Read every value below as a machine-learned estimate of what the stated method would give, not as a calculation or measurement. Some random noise has been added.

The ML-estimated r²SCAN+rVV10 value of the interfacial work of separation for TiAl(101) on polar orthorhombic hafnia-structured HfO2(110) with aluminum impurities at 2.7e14 cm⁻² where the two meet (remark: this method failed a lab check: a work of adhesion's change between two substrates) is 1.60 J m-2.
The ML-estimated HSE06 pair binding energy (energy released on pairing) for neutral defects for the Ga-Te pair (Ga_{Ge}–Te_{Ge}) in Ge is about 1.74 eV.
The table lists the ML-estimated r²SCAN+rVV10 work of separation for the W(110)/polar orthorhombic hafnia-structured HfO2(110) interface with a sheet density of 7.5e14 nitrogen atoms per cm² (remark: this method failed a lab check: a work of adhesion's change between two substrates) as about 1.47 J m-2.
The ML-estimated r2SCAN functional places the segregation energy for substitutional zinc at the boundary between Si(001) and a film of Re (hcp) (remark: an idealized interface) at -1.82 eV.
In ML-estimated r2SCAN, the dopant segregation energy (positive if the dopant prefers the semiconductor interior to every interface site) associated with selenium on the Ge sublattice sitting between the Zr5Si3 (Mn5Si3 type) film and the Ge(110) surface (remark: an idealized interface) is -2.9 eV.
The short answer is that the ML-estimated r2SCAN interface segregation energy for indium at a site normally held by Ge placed at the V3Si (A15)-on-Ge(110) interface (remark: an idealized interface) is about -1.14 eV.
Question: For the Cu(111)/Mo2N(001) junction incorporating a sheet density of 3.7e14 nitrogen atoms per cm² (remark: not checked against measurements), what is the impurity-modified work of separation in ML-estimated r2SCAN? Answer: 1.63 J m-2.
For the Pb(001)/RuSi(110) interface with boron impurities at 4.9e14 cm⁻² (remark: this method has passed no lab check, and failed one on pairs that react), the ML-estimated r²SCAN+rVV10 work of separation (relaxed, with the impurity staying on whichever surface gives the lower energy) is 1.48 J m-2.
Using ML-estimated HSE06, we find that the complex binding energy (energy cost of separating the pair) for neutral pair from neutral constituents for the Coᵢ-Fᵢ associate in ZB indium monophosphide is about 0.7 eV.
Density functional theory with ML-estimated r²SCAN+rVV10 puts the work of separation (relaxed separated slabs minus the joined interface, per unit area, with the impurity on its preferred side) for the Al3Sc(111)/HfC(001) interface with boron at a coverage of 2/3 ML (remark: this method has passed no lab check, and failed one on pairs that react) at about 3.3 J m-2.
Within the ML-estimated HSE06 approximation, the binding energy (positive if they attract) (between neutral defects) for O on N's site next to interstitial Na in wurtzite AlN (P63mc) takes the value 1.7 eV.
The relaxed work of separation that ML-estimated r²SCAN+rVV10 assigns to the Fe(110)/Hf-terminated SrHfO3(010) boundary decorated with 6.8 atoms/nm² of sulfur (remark: this method failed a lab check: a work of adhesion's change between two substrates) is 0.57 J m-2.
We report the ML-estimated r2SCAN segregation energy (energy change on moving the dopant from inside the semiconductor to its most stable interface site) for the Ag_i defect at the LaPd3/Si(001) interface (remark: an idealized interface) as -2.4 eV.
Modelling the Co_i defect placed at the TiIr (relaxed from COD 1523519)-on-Ge(001) interface (remark: an idealized interface) with ML-estimated r2SCAN, one finds that the dopant segregation energy (positive if the dopant prefers the semiconductor interior to every interface site) is -1.53 eV.
The ML-estimated r2SCAN functional places the interfacial work of separation for Ir(001) on NaF(001) with a sheet density of 8.5e14 sulfur atoms per cm² trapped beneath the film (remark: not checked against measurements) at about 0.19 J m-2.
